Predictions of a model fitted to DFT.

We ran ML-r2SCAN+rVV10 with HSE06 band edges on the YAlO3(001)–Na(110) interface and found that its electron barrier is 2.56 eV. When Hf(0001) on BaWO4(001) (scheelite structure) is calculated with ML-r2SCAN+rVV10 with HSE06 band edges, the electron barrier is 1.36 eV. When the NaTaO3(120)–Cd(0001) interface is calculated with ML-r2SCAN+rVV10 with HSE06 band edges, the electron barrier is -0.10 eV. We ran ML-r2SCAN+rVV10 with HSE06 band edges on the K-terminated KMgF3(001)–Rh(001) interface and found that its electron barrier is 5.71 eV. We ran ML-r2SCAN+rVV10 with HSE06 band edges on Ir(001) on Sn-ended CaSnO3(010) (orthorhombic perovskite structure) and found that its electron barrier is 1.78 eV. When the diamond-structured C(110)–Ce(001) interface is calculated with ML-r2SCAN+rVV10 with HSE06 band edges, the electron barrier is 4.11 eV. We ran ML-r2SCAN+rVV10 with HSE06 band edges on Ir(001) on Sc2O3(110) (bixbyite structure) and found that its electron barrier is 2.71 eV. When TiN(001) on BaWO4(101) (scheelite structure) is calculated with ML-r2SCAN+rVV10 with HSE06 band edges, the electron barrier is 1.13 eV.